# Surrogate-model predictions for materials that may not exist (not first-principles results)

Compound & Space group & Case & Method & Work function [eV] \\
\hline
Zr2FeNb3 & R-3 & (22-43) surface & ML-DFT-r2SCAN & 3.63 \\
Ge7Ru & P4/mmm & (112) surface & ML-DFT-r2SCAN & 4.62 \\
BaNa7Y6U4 (001) surface & No. 139 & - & ML-DFT-r2SCAN & 2.31 \\
CaLa2Ag3 (001) surface & No. 123 & - & ML-DFT-r2SCAN & 2.96 \\